formula & symmetry & theory & m$_{e}$* [m_e] \\
\hline
Sr7Ta3O15 & P1 & ML-DFT (r2SCAN) & 12.5 \\
triclinic HfP$_{2}$Se$_{7}$ & P1 & ML-r2SCAN+rVV10 & 1.03 \\
C3H14FInN2O6P2 & P-1 & ML-r2SCAN+rVV10 & 0.84 \\
orthorhombic CeTi$_{2}$O$_{9}$I & Pbcm & ML-DFT (r2SCAN) & 3.7 \\
ScZrPS6 & C2/c & ML-r2SCAN+rVV10, without spin-orbit coupling, over all directions & 1.10 \\
orthorhombic Zn$_{2}$HfCa$_{4}$NF$_{13}$ & Pbca & ML-DFT (r2SCAN) & 0.69 \\
monoclinic Mg$_{2}$BiSe$_{3}$F & P2$_{1}$/m & ML-r2SCAN+rVV10 & 0.32 \\
triclinic TiTlRb$_{2}$Cl$_{6}$ & P$\bar{1}$ & ML-r2SCAN+U+rVV10 & 4.4 \\
orthorhombic NaAuCl$_{4}$·2H$_{2}$O & Pnma & ML-r2SCAN+rVV10 & 1.60 \\
RbInSeS & R3m & ML-r2SCAN+rVV10 & 0.270 \\
C5H9GdN2O8 & C2221 & ML-r2SCAN+rVV10 & 12.3 \\
orthorhombic Si$_{4}$H$_{4}$AgF$_{4}$N$_{2}$ZrO & Cmce & ML-r2SCAN+rVV10 & 2.68 \\
orthorhombic InIrTiMg & Fdd2 & ML-DFT (r2SCAN) & 1.60 \\
tetragonal Ba$_{8}$Sb$_{5}$I & I$\bar{4}$ & ML-r2SCAN+rVV10 & 0.68 \\
DyMgPO & R-3m & ML-DFT (r2SCAN) & 0.69 \\
triclinic MoBi$_{17}$Y$_{6}$O$_{36}$ & P1 & ML-DFT (r2SCAN) & 0.83 \\
cubic Pb$_{2}$Na$_{2}$O$_{3}$ & I2$_{1}$3 & ML-DFT (r2SCAN) & 0.55 \\
cubic Li$_{2}$Na$_{2}$Si$_{2}$SbP$_{3}$ & Fm$\bar{3}$m & ML-DFT (r2SCAN) & 0.37 \\
Ba2CaCuSb2F14 & C2/c & ML-DFT (r2SCAN) & 39 \\
triclinic C$_{8}$H$_{9}$BrO & P$\bar{1}$ & ML-r2SCAN+rVV10 & 4.9 \\
hexagonal Ca$_{9}$Sr$_{23}$O$_{32}$ & P$\bar{6}$2c & ML-DFT (r2SCAN) & 0.62 \\
tetragonal YbBaRb$_{2}$Sb$_{2}$ & P$\bar{4}$m2 & ML-r2SCAN+rVV10 & 0.55 \\
orthorhombic NpBaNa$_{2}$O$_{5}$ & Immm & ML-DFT (r2SCAN) & 4.2 \\
BaZn2BeO4 & I-42m & ML-DFT (r2SCAN) & 0.35 \\